# Neural-network predictions for real and hypothetical materials (not first-principles results)

Calculations on Mg$_{3}$PaN$_{4}$ [P2/c] with ML-r²SCAN yield a formation energy from the elements of -1.15 eV atom⁻¹. Calculations on β-Al0.75In0.5Ga0.75O3/β-Al1.25In0.5Ga0.25O3 on β-Ga2O3(001) with an ML model of a dielectric-dependent hybrid + SOC (remark: this method failed a lab check) yield a conduction band offset E$_{c}$(β-Al$_{1.25}$In$_{0.5}$Ga$_{0.25}$O$_{3}$) − E$_{c}$(β-Al$_{0.75}$In$_{0.5}$Ga$_{0.75}$O$_{3}$) of 0.40 eV. Calculations on amorphous SiO2/HfO2 with an oxide layer of 50% Al and 50% Po with ML-r²SCAN (remark: a learned potential made the glass; this method failed a lab check; the HfO2 is largely crystalline) yield a ΔV$_{T}$ of -0.600 V. Calculations on K$_{4}$Te$_{8}$PdPtPb$_{2}$ [P-1] with ML-r2SCAN+rVV10 yield a m$_{h}$ of 0.76 m_e. Calculations on Rb$_{5}$NbGe$_{2}$O$_{16}$ [Pmm2] with ML-r²SCAN yield a formation energy from the elements of -1.46 eV atom⁻¹. Calculations on TiS$_{2}$ (0001) [P-3m1] deposited on ZnTe (110) [F-43m] with ML-r2SCAN+rVV10 (remark: this method failed a lab check) yield a work of separation of 0.20 J m-2. Calculations on the (110) surface of Mn6SnPo4 [I4/mmm] with ML-r2SCAN+rVV10 yield a surface energy of 0.39 J m-2. Calculations on Nb$_\text{i}$ diffusion in NbB$_{4}$ [Pnma] (path: the easiest) with ML-r2SCAN on a learned potential's paths yield a migration barrier E$_{m}$ of 1.35 eV. With ML-HSE, we obtain for the (010) surface plane of Ba$_{2}$Y$_{2}$O$_{5}$ [Pbam] (from the bulk band edges) an IP of 4.39 eV. Calculations on the interface of β-Al$_{0.5}$Ga$_{1.5}$O$_{3}$ with β-Al$_{1.25}$Ga$_{0.75}$O$_{3}$, pseudomorphic on β-Ga$_{2}$O$_{3}$(−201) with an ML model of a dielectric-dependent hybrid + SOC (remark: this method failed a lab check) yield a valence band offset E$_{v}$(β-Al$_{0.5}$Ga$_{1.5}$O$_{3}$) − E$_{v}$(β-Al$_{1.25}$Ga$_{0.75}$O$_{3}$) of 0.25 eV. With ML-r2SCAN+rVV10, we obtain for the (10-2) surface plane of S$_{2}$O$_{5}$ [P2$_{1}$/c] an IP of 8.66 eV. Calculations on Na$_{4}$Sb$_{2}$Se$_{6}$ [P2$_{1}$/c] with ML-HSE yield an estimated electronic band gap of 1.76 eV. With ML-r2SCAN+U, we obtain for Tl$_{2}$MoF$_{6}$ [P-3m1] a CBM effective mass of 20.4 m_e. With ML-r2SCAN+rVV10, we obtain for Y$_{2}$BiO$_{2}$ (001) [I4/mmm] deposited on BAs (110) [F-43m] (remark: this method failed a lab check) a work of separation of 2.20 J m-2. Calculations on In0.6875Ga0.3125As0.5625P0.4375/Zn0.3125Cd0.6875Se on InP(001) with ML-HSE06 + SOC (remark: this method failed a lab check) yield a valence band offset E$_{v}$(In$_{0.6875}$Ga$_{0.3125}$As$_{0.5625}$P$_{0.4375}$) − E$_{v}$(Zn$_{0.3125}$Cd$_{0.6875}$Se) of 0.61 eV. Calculations on ZrGa2 on 3C-SiC(110) with ML-r2SCAN with HSE06 band edges (remark: this method failed a lab check) yield an electron injection barrier of 0.61 eV.